Surrogate-model predictions

A nearest-neighbor pair of tungsten on the hafnium site and a tungsten atom occupying a hafnium site in polar orthorhombic HfO2 was studied in surrogate HSE06 (remark: shallow levels aren't counted), where its +2/+1 thermodynamic level (from VBM) equals 3.34 eV.
A complex of a vanadium interstitial and Sn at the Ga position in monoclinic Ga2O3 was studied in ML-estimated hybrid DFT (HSE06) (remark: shallow levels aren't counted), where its (3+/2+) level relative to the valence band maximum equals 2.77 eV.